ML estimates for real and hypothetical materials (not simulated directly):

1. CoInMnS4 in Imma, (011) facet: an ML model of the study of adsorption in HSE06 (starting from r2SCAN's structures) adsorption energy E_ads of CO calculated with the HSE06 hybrid functional -0.8 eV
2. Ga2Hg3S6 in C2, H_i defect: ML-DFT-HSE06 (remark: further charges may be stable) charge-state transition level (+/0) referenced to the VBM 1.8 eV
3. Sr2Sc2Te5 in Ima2, (010) surface: ML-r2SCAN+rVV10 E_surf 0.5 J m⁻²
4. antimony in hexagonal close-packed cobalt at 750 K: ML-DFT-r2SCAN grain-boundary segregation free energy ΔG_seg -0.6 eV
5. Er4Y2Ge6O21 in P2: ML-r2SCANh heat of formation -2.9 eV per atom
6. Mn2Cu4ZrMg in P4/mmm: ML-DFT-r2SCAN intrinsic resistivity at 300 K 26 μΩ cm
7. As39S22Sb39 glass: ML-r2SCAN+rVV10 (remark: a learned potential made the glass) E 28 GPa
8. As26Se68Y6 glass: ML-r2SCAN with HSE06's shift (remark: a learned potential made the glass; this method failed a lab check) estimated Tauc gap energy E_T 1.6 eV
9. In6Ti5Na4O20 in C2/m, 300 K: ML-r2SCAN+rVV10 lattice contribution to thermal conductivity in the isotopically pure limit 2.6 W/m-K
10. Au(111) contact to single-layer PbI2: ML-r2SCAN+rVV10 with HSE06 band edges (remark: this method failed a lab check) Schottky barrier to the conduction band 0.3 eV
11. CuEuOSe in P4/nmm: ML-DFT-r2SCAN plasma frequency ω_p 1.3 eV
12. interface of Bi0.5La0.5LuO3 with SrSn0.25Hf0.75O3 (substrate: Sr0.5Pb0.5ZrO3(001)): an ML model of a dielectric-dependent hybrid + spin-orbit coupling (remark: this method failed a lab check) CBO (SrHf0.75Sn0.25O3 relative to La0.5Bi0.5LuO3) 1.3 eV
13. C13H10ClNO in P-1: ML-r2SCAN+rVV10 m_e* 6 m_0
14. amorphous As55Al41La4 oxide: ML-DFT-r2SCAN (remark: a learned potential made the glass) form. energy -2.5 eV per atom
15. interface of Mg0.3125Cd0.0625Zn0.625O with Zn0.9375Cd0.0625O (substrate: ZnO(0001)): ML-HSE06 + spin-orbit coupling (remark: this method failed a lab check) VBO (Mg0.3125Cd0.0625Zn0.625O relative to Cd0.0625Zn0.9375O) -0.3 eV
16. amorphous Si78Al22 oxynitride with 80% N: ML-DFT-r2SCAN (remark: a learned potential made the glass) total dielectric constant (electronic + ionic) 8
17. interface of InP0.0625As0.9375 with In0.625Al0.375As0.8125P0.1875 (substrate: InP(001)): ML-HSE06 + spin-orbit coupling (remark: this method failed a lab check) CBO (In0.625Al0.375As0.8125P0.1875 relative to InAs0.9375P0.0625) 0.6 eV
18. Ga6Sc3YB4O21 in P-1, temperature: 300: ML-DFT-r2SCAN average lattice thermal conductivity κ_L at 300 K without isotope scattering (Boltzmann transport equation, r2SCAN) 5 W/m-K
19. Zn2SiS4 in Fddd: ML-DFT-r2SCAN estimated band gap E_g 3.1 eV
20. AlInCdGeAs4 in I-4, (100) facet: ML-DFT-r2SCAN E_surf 0.7 J m⁻²
21. YZr2Pt2AuSb4 in Cc, (010) surface: ML-DFT-r2SCAN E_surf 1.2 J m⁻²
22. La0.53Si0.29Nb0.1Ti0.08O1.785 glass: ML-DFT-r2SCAN (remark: a learned potential made the glass) total dielectric constant (electronic + ionic) 18
23. metallic rhodium, Sc as a dilute alloying solute: ML-DFT-r2SCAN solution enthalpy referenced to the pure solute element -2.4 eV
24. MoZn3O6 in Pban, Zn_i defect: ML-DFT-HSE06 (remark: further charges may be stable) charge-state transition level (+/0) referenced to the VBM 3.0 eV